Estimates from a network trained on simulations for known or invented materials (not calculations):

ML-DFT-r2SCAN run on monoclinic Y₃Ti₂N₄ (C2/m) finished: resistivity at 300 K = 52 μΩ cm
ML-DFT-PBEsol run on Th5Bi3Sb3P3 (Imm2) finished: resistivity at 300 K = 44.1 μΩ cm
ML-DFT-r2SCAN run on tetragonal ScTaNb₄ (I4̄m2) finished: resistivity at 300 K = 59 μΩ cm
ML-DFT-r2SCAN run on rhombohedral Ni₃Te₂ (R32) finished: resistivity at 300 K = 15.0 μΩ cm
ML-DFT-r2SCAN run on ScRu2Ge (P4/mmm) finished: resistivity at 300 K = 11.2 μΩ cm
ML-DFT-r2SCAN run on monoclinic PdPtSe₄ (P2/m) finished: resistivity at 300 K = 42.4 μΩ cm
ML-PBEsol + SOC run on CaAu5 (F-43m) finished: resistivity at 300 K = 31.8 μΩ cm
ML-DFT-r2SCAN run on tetragonal Zr₄RuCu (P4/mmm) finished: resistivity at 300 K = 32.5 μΩ cm
ML-DFT-r2SCAN run on cubic HfSi (Fm3̄m) finished: resistivity at 300 K = 18.3 μΩ cm
ML-DFT-r2SCAN run on Ge2MoP3 (I-43m) finished: resistivity at 300 K = 70 μΩ cm
ML-DFT-r2SCAN run on tetragonal Nd₅Mg₆Ga₁₀O₄ (P4/mbm) finished: resistivity at 300 K = 54 μΩ cm
ML-DFT-PBEsol run on EuCo2Si2 (I4/mmm) finished: resistivity at 300 K = 15.2 μΩ cm